formula	method	remark	formation energy [eV/atom]
amorphous Al58Ta42 oxide	ML-r2SCAN+rVV10	a learned potential made the glass	-3.11
amorphous In18As10Te72	ML-r2SCAN+rVV10	a learned potential made the glass	-0.08
68.2ZnO·15.6In2O3·16.2MgO glass	ML-r2SCAN+rVV10	a learned potential made the glass	-1.76
59ZnO·25SnO2·16TiO2 glass	ML-r2SCAN+rVV10	a learned potential made the glass	-1.96